Values estimated by a neural network for real and hypothetical materials:

compound; functional; remark; VBO (film − the substrate) [eV]
rhombohedral Al₂O₃(112̄3)/cubic La₂Hf₂O₇(110) heterojunction; ML-r²SCAN+rVV10 with HSE06 band edges; -; -0.33
P42/nmc HfO2(100) on P-43m Cu3VSe4(110); ML-r²SCAN+rVV10 with HSE06 band edges; -; -2.82
Fm-3m MgO(100) on R-3m Bi2Se3(0001); ML-r²SCAN+rVV10 with HSE06 band edges; -; -0.61
Pnma GdGaO3(110) on Ia-3 Lu2O3(110); ML-r²SCAN+rVV10 with HSE06 band edges; 4f levels left out; -0.62
P31c Ge3N4(10-10) on F-43m GaP(100); ML-r²SCAN+rVV10 with HSE06 band edges; -; -1.07
tetragonal CuInSe₂(101)/trigonal SiO₂(101̄0) heterojunction; ML-r²SCAN+rVV10 with HSE06 band edges; -; 3.69
hexagonal CaIn₂P₂(101̄0)/hexagonal GaN(101̄0) heterojunction; ML-r²SCAN+rVV10 with HSE06 band edges; -; 2.63
HfO₂(010) (Pbca)/pyrochlore Ca₂Ta₂O₇(100) heterojunction, coincidence cell 2; ML-r²SCAN+rVV10 with HSE06 band edges; -; -2.16
P4/nmm PrOCl(001) on Fd-3m Ge(100); ML-r²SCAN+rVV10 with HSE06 band edges; 4f levels left out; -3.36
cubic Dy₂O₃(110)/hexagonal WSe₂(0001) heterojunction; ML-r²SCAN+rVV10 with HSE06 band edges; 4f levels left out; -1.03
L-Mg₂NF(001)/tetragonal SnO₂(101) heterojunction; ML-r²SCAN+rVV10 with HSE06 band edges; -; 1.50
tetragonal SnF₄(001)/orthorhombic GeAsSe(001) heterojunction; ML-r²SCAN+rVV10 with HSE06 band edges; -; -5.10
monoclinic BiVO₄(010)/monoclinic InTaO₄(010) heterojunction; ML-r²SCAN+rVV10 with HSE06 band edges; -; 0.81
cubic GaP(110)/orthorhombic MgTi₂O₅(001) heterojunction; ML-r²SCAN+rVV10 with HSE06 band edges; -; 2.73
Fm-3m KCl(110) on Fm-3m AgCl(100); ML-r²SCAN+rVV10 with HSE06 band edges; -; -1.92
rhombohedral RbDyO₂(0001)/hexagonal MoS₂(0001) heterojunction; ML-r²SCAN+rVV10 with HSE06 band edges; 4f levels left out; 0.43
hexagonal AcBr₃(101̄0)/rhombohedral TlBiTe₂(0001) heterojunction; ML-r²SCAN+rVV10 with HSE06 band edges; -; -3.30
cubic Ge(100)/trigonal CaMg₂As₂(101̄1) heterojunction; ML-r²SCAN+rVV10 with HSE06 band edges; -; 0.80
I4mm Pb2ZrTiO6(100) [perovskite (110)] on Pnma Bi2S3(100); ML-r²SCAN+rVV10 with HSE06 band edges; -; -0.54
P-4m2 CdZnTe2(100) [zincblende (110)] on C2/m SrBi2O4(100); ML-r²SCAN+rVV10 with HSE06 band edges; -; 1.36
Fm-3m LiBr(110) on F-43m GaP(110); ML-r²SCAN+rVV10 with HSE06 band edges; -; -2.41
cubic SrS(100)/cubic ZnAl₂O₄(111) heterojunction; ML-r²SCAN+rVV10 with HSE06 band edges; -; 1.47
hexagonal CdS(101̄0)/orthorhombic SrH₂(001) heterojunction; ML-r²SCAN+rVV10 with HSE06 band edges; -; 0.44
cubic La₂Hf₂O₇(110)/antifluorite Na₂Te(110) heterojunction; ML-r²SCAN+rVV10 with HSE06 band edges; -; -1.91